Properties predicted by machine learning for possibly hypothetical materials:

Al$_3$BGe$_3$SnSr$_2$ (I4mm, tetragonal)
functional: ML-r2SCAN
ε″ (interband, 2 eV): 20.7

BiPSe3S (P1)
functional: ML-r2SCAN+rVV10
E(VB) − E(VB−1): 0.139 eV

CaF$_8$Ir$_2$ (C2/m, monoclinic)
functional: ML-r2SCAN+rVV10 shifted to the HSE06 gap
Abbe number V$_d$: 19.3

Ga2GeI8 (C2/m)
functional: ML-HSE06
estimated band gap with SOC: 2.52 eV

HfRb$_3$Sc$_3$Se$_8$ (R-3m, rhombohedral)
functional: ML-r2SCAN+rVV10
E(VB) − E(VB−1): 0.000 eV

Ba3LaRe5Sn12 (P63/mmc), neutral Re vacancy, Re-rich
functional: ML-r2SCAN
ΔM$_{net}$: 0.02 Bohr magnetons

Co$_9$Cr$_3$Ir$_3$Pd (C2/c, monoclinic)
functional: ML-r2SCAN
ε″ (interband, 2 eV): 33.0

FrPbF5 (Imma)
functional: ML-r2SCAN shifted to the HSE06 gap
optical birefringence at 589 nm: 0.035

LaTl (Pmma, orthorhombic)
functional: ML-r2SCAN
largest principal plasma frequency: 3.19 eV

YAl3GeTeSe3 (C2/c)
functional: ML-r2SCAN
r2SCAN band gap before spin-orbit correction: 0.97 eV

F$_4$H$_8$Si$_{12}$Ta$_2$ (C2/c, monoclinic)
functional: ML-HSE06
estimated band gap with SOC: 1.50 eV

Bi3Ir8Sb5Se5S3 (P-1), at 300 K
functional: ML-r2SCAN+rVV10
lattice thermal conductivity κ$_l$ in the c direction: 8.7 W/(m·K)

NO$_6$WY (Cmce, orthorhombic)
functional: ML-r2SCAN+rVV10 shifted to the HSE06 gap
Δn (long-wavelength limit): 0.129

Mg3V2O8 (R-3m)
functional: ML-r2SCAN
vibrational Helmholtz free energy at 200 K: 71.7 meV per atom

Ba$_7$K$_8$LaO$_{32}$V$_7$W (P2$_1$, monoclinic)
functional: ML-r2SCAN
hole-polaron mass m$_{pol}$: 12.3 m0

NaRbSe$_3$Ti (C2/c, monoclinic)
functional: ML-r2SCAN+rVV10
estimated E$_g$ (direct): 1.24 eV